README: all listed values are machine-learned estimates of what the stated method would give and should not be cited as calculations or measurements. Some random noise has been added.

Result for Zn at an interstitial site held at the dopant-decorated vacancy BV in diamond cubic Si (Fd-3m), ML-predicted HSE06 level, neutral-interstitial binding energy: 4.9 eV.
We report the ML-predicted HSE06 pairing energy for neutral defects (positive if bound) for a barium–indium defect pair (Ba_Si–In_Si) in zinc blende Si0.5Ge0.5 (alloy with ordered site occupancy) as about 0.5 eV.
Evaluating the binding energy of the complex (neutral pair from neutral constituents, positive means attraction) for the complex formed by an iron-for-silicon substitution and a magnesium-for-germanium substitution in zinc-blende SiGe (F-43m, cubic, alloy in an ordered configuration) with ML-predicted HSE06 gives 1.2 eV.
The ML-predicted HSE06 functional places the binding energy (positive if they attract) (between neutral defects) for Pd on Ge's site next to interstitial Cl in diamond-cubic Ge (Fd-3m) at 1.26 eV.
For the Nb_Si-Se_Si associate in zinc-blende Si₀.₅Ge₀.₅ (F4̄3m, ordered alloy phase), the ML-predicted HSE06 E_bind for neutral pair from neutral constituents (isolated defects minus complex) is 0.8 eV.
Modelling the Zn-S pair (Znᵢ–Sᵢ) in Si with ML-predicted HSE06, one finds that the binding energy Eb (positive if bound) for neutral defects is 0.9 eV.
Our ML-predicted HSE06 estimate of the total binding energy (energy released on assembling the neutral cluster from isolated neutral defects) for a complex of one vacancy and three C and one As on adjoining lattice sites in diamond cubic silicon is 4.0 eV.
[ML-predicted HSE06] The complex binding energy (neutral pair from neutral constituents, positive means attraction) for Hf at an interstitial site paired with Ge-site La in zinc-blende SiGe (ordered alloy) is 2.75 eV.
The ML-predicted HSE06 functional places the E_bind (isolated defects minus complex) for neutral defects for a defect pair of substitutional Ge and W in an interstitial position (Ge_Si–W_i) in silicon-I at -0.06 eV.
Turning to the Bi4V cluster in Si (silicon), the ML-predicted HSE06 total complex binding energy (summed formation energies of the neutral constituents minus that of the neutral cluster) amounts to 7.4 eV.
The table lists the ML-predicted HSE06 trap binding energy (last interstitial only, all species neutral, positive if trapped) for a single S interstitial held at a complex of one vacancy and two Mg on adjoining lattice sites in diamond cubic Si (Fd$\bar{3}$m, no. 227) as about 4.9 eV.
